Estimates, from a fitted model

Table. ML-estimated elastic stiffness constant C11 [gigapascals].
C1 Cr1 Ni2 296
Br3 Eu1 41.7
Si0.44Bi0.56 63
C1 Ho1 O2 Ta2 404
Be0.3Zn0.7 181
Ir3 Pd1 467
Ca2.99Mg0.01Fe1.96Al0.04Ge3O12 241
Co3 Er2 Mn1 O12 Te1 255
Ni3.3Bi0.7 205
Ca0.95Dy0.05In 53
Bi1 O3 Sn1 (P6_3cm, #185) 218
V0.8Cr0.2 248
Cu0.96Mg0.04O 223
Rb3AlH6O6 46.8
Ca0.95Cs0.05 24.7
Zn0.74Fe0.18Mg0.064Mn0.016Al1.99O4 289